Estimates, from a fitted model

# ML-estimated forbidden gap [eV]; ML-estimated highest Γ-point phonon frequency [cm-1]; ML-estimated thermal conductivity k [W/(m K)]
CsCr2O4: 1.17 712 2.7
Sr3LiPO6: 6.41 990 1.5
RbAs2O5: 3.91 1000 2.4
ZnGaAl0.9La0.1S4: 3.80 446 2.4
Ba5Si5Pb: 0.26 387 0.80
C4OI4: 1.90 1782 1.4
BaLi2Ge0.95Sn0.05Se4: 2.43 385 1.4
BaAg2O4: 1.53 613 3.2
NaAlH8N4: 4.68 3460 2.3
NaYO0.1S1.9: 3.96 306 3.4
FeSb4Se5I3Cl: 1.25 267 0.73
Ge1.59Bi1.9012Sb0.0388Te5: 0.24 208 0.61
InBi0.03Sb0.97O3: 3.04 683 2.4
Cu1.96Zn0.99Ge0.07Sn0.21Si0.74Se4: 1.71 420 1.9
Dy3Al0.5SiSe0.7S6.3: 2.49 549 0.9
Li3ScCl6 (Fm-3m): 5.62 370 1.5
Si0.93Ce0.07S: 1.45 567 2.7
NaInS1.4Se0.6: 2.75 282 1.5
Cs3Bi0.5Sb1.5Br9 (P-3m1): 2.44 210 0.27
CsYbSe3: 1.35 236 0.77
Nb2SrS11As0.54P1.46: 1.85 624 1.1
Ca2ScSb0.9As0.1O6: 3.78 768 4.1
SrZnSiS4: 4.14 560 1.4
Ba2CdS5: 2.57 408 1.1
Yb2Cd0.9Ba0.1S4: 2.46 329 2.1
LiO3SmSr: 5.41 585 2.1
V3S2IO11: 1.99 1205 2.5
KGdSe2: 3.10 183 2.3
Mo0.97Sn0.03Se2: 1.44 354 25
Ga1.29Al0.71S3: 3.39 483 2.1
SrZnTe2: 1.71 186 1.0
KV7Sr3Cu3Zn4O28: 1.99 951 1.7